Estimated by a model fitted to DFT

ML-estimated HSE gives the Cu_Hf–Y_Zr complex in HfZrO4 (Pc, no. 7) (ordered arrangement of the alloy atoms) a complex binding energy for EF at midgap (isolated defects minus complex) of -0.06 eV.
ML-predicted HSE predicts that P on Si's site next to Sn on Hf's site in HfSiO4 (I41/amd) has a complex binding energy for neutral defects (isolated defects minus complex) of 1.68 eV.
ML-estimated HSE gives the B_Ga–F_i complex in InGaZnO4 (P2/m, no. 10) (ordered arrangement of the alloy atoms) a complex binding energy for (B_Ga-F_i)[-] from B_Ga[0] + F_i[-] (isolated defects minus complex) of 0.26 eV.
ML-predicted HSE gives the Fe_Al–Sc_Al complex in w-AlN a complex binding energy for (Fe_Al-Sc_Al)[+] from Fe_Al[+] + Sc_Al[0] (isolated defects minus complex) of 0.12 eV.
estimated HSE predicts that the Ag_Mo–N_S complex in 2H-MoS2 has a complex binding energy for (Ag_Mo-N_S)[2-] from Ag_Mo[-] + N_S[-] (isolated defects minus complex) of -0.02 eV.
ML-predicted HSE predicts that Si on Sn's site next to interstitial Co in rutile SnO2 (P42/mnm) has a complex binding energy for (Si_Sn-Co_i)[+] from Si_Sn[0] + Co_i[+] (isolated defects minus complex) of 0.54 eV.
estimated HSE predicts that Sr on W's site next to interstitial H in 2H-WSe2 (P63/mmc) has a complex binding energy for EF at midgap (isolated defects minus complex) of 1.27 eV.
ML-HSE gives Ga on Si's site next to interstitial O in 3C-SiC (F-43m) a complex binding energy for EF at the VBM (isolated defects minus complex) of 0.76 eV.
ML-estimated HSE gives the Hf_O–V_O complex in monoclinic HfO2 a complex binding energy for (Hf_O-V_O)[6+] from Hf_O[4+] + V_O[2+] (isolated defects minus complex) of -0.32 eV.
ML-predicted HSE gives the Se_O–V_Zn complex in wurtzite ZnO (P63mc, no. 186) a complex binding energy for (Se_O-V_Zn)[2-] from Se_O[0] + V_Zn[2-] (isolated defects minus complex) of 1.01 eV.
ML-HSE predicts that the Ge_Y–Zn_Y complex in cubic Y2O3 has a complex binding energy for (Ge_Y-Zn_Y)[2-] from Ge_Y[-] + Zn_Y[-] (isolated defects minus complex) of 0.18 eV.
ML-predicted HSE gives the Na_Ga–Sn_Ga complex in cubic GaAs a complex binding energy for EF at the VBM (isolated defects minus complex) of 0.25 eV.